Estimates, from a fitted model

For each compound: ML-estimated thermal conductivity λ [W/(m K)]; ML-estimated melting point [K]; ML-estimated highest phonon frequency ω_max [cm⁻¹]
ordered Mg₂Sn₀.₇₅Si₀.₂₅ [Fm3̄m, cubic]: 3.73 1134 260
Mg3.96Cd0.04Zr3Te10 [I4/mmm]: 0.91 1395 270
CrCuSeO: 1.36 1448 550
V₃Ni₃S₄: 3.85 1457 410
Sc₃Al₅O₁₂ [Ia3̄d, cubic]: 11.0 2240 880
Ta₄SnPd₂S₁₄: 7.0 1342 420
CuBiSeCl₂: 0.82 796 250
Tl₃In₃Sn₄SeS₉: 0.51 883 300
Zr0.75Ti0.25CoSb: 11.7 1848 270
Yb₉Dy₆ZnSi₁₇: 10.5 1708 370
CrGa₂Sb₄: 2.70 834 280
AgGe4Bi3Te9: 0.53 750 180
BaCo₁₀Sb₆: 2.81 1373 290
Tl2MoSi2O9: 1.77 1171 1100
ScNbS₃: 3.94 1787 400
Co2NiSe4: 2.06 1107 280